Approximate values from a learned model for materials that may not exist

With ML-r2SCAN+rVV10, we obtain for amorphous Sb22Te44S34 (remark: a learned potential made the glass) a density of 4.93 g/cm^3. With ML-r2SCAN with HSE06 band edges, we obtain for an Au_{Sr} center in Al6Sr5O14 in P2_1/c (optimal growth conditions for forming the defect) (remark: further charges may be stable) a defect formation energy at mid-gap of 2.07 eV. With ML-r2SCAN+rVV10 with HSE06 band edges, we obtain for a hexagonal Ti2AlC(0001)/cubic KBr(100) Schottky contact (remark: this method failed a lab check) a Schottky barrier Φn of 0.43 eV. Calculations on a (100) slab of Tc2NbPd in Fm-3m with ML-DFT-r2SCAN yield an electron work function of 4.15 eV.